Machine-learning estimates, not calculations

Task: estimate the ML-estimated DFT-HSE06 result for Lu on the Al site adjacent to an Al-on-O antisite defect in θ-Al₂O₃ (remark: shallow levels aren't counted).
Answer: E_CBM - E(0/-) 2 eV

Task: estimate the ML-DFT-HSE06 result for Cd on Hf's site next to P on O's site in HfO2 in Pca21 (remark: shallow levels aren't counted).
Answer: E_CBM - E(+/-) 3.06 eV

Q: What does ML-estimated DFT-HSE06 give for Y on the Ga site adjacent to Ag on the Zn site in ZnGaInO₄ in P2/m (atomically ordered alloy) (remark: shallow levels aren't counted)?
A: The E_CBM - E(+/0) is 2.66 eV.

Task: estimate the surrogate DFT-HSE06 result for Ca on the In site adjacent to Be on the In site in bixbyite In₂O₃ in Ia3̄ (remark: shallow levels aren't counted).
Answer: E_CBM - E(+/0) 1.85 eV

Task: estimate the estimated DFT-HSE06 result for Ti on the Si site adjacent to Cr on the C site in 4H-SiC (remark: shallow levels aren't counted).
Answer: E_CBM - E(0/-) 0.47 eV

Q: What does surrogate DFT-HSE06 give for interstitial Na adjacent to Ge on the Ga site in zinc-blende GaAs in F4̄3m (remark: shallow levels aren't counted)?
A: The E_CBM - E(2+/0) is 0.16 eV.

Task: estimate the estimated DFT-HSE06 result for interstitial Cu adjacent to interstitial Cu in c-Si (remark: shallow levels aren't counted).
Answer: E_CBM - E(2+/+) 0.59 eV

Task: estimate the estimated DFT-HSE06 result for Se on C's site next to Sn on C's site in C in Fd-3m (remark: shallow levels aren't counted).
Answer: E_CBM - E(2+/+) 3 eV

Q: What does surrogate DFT-HSE06 give for La on the Mg site adjacent to C on the Mg site in rock-salt MgO (remark: shallow levels aren't counted)?
A: The E_CBM - E(0/-) is 1.35 eV.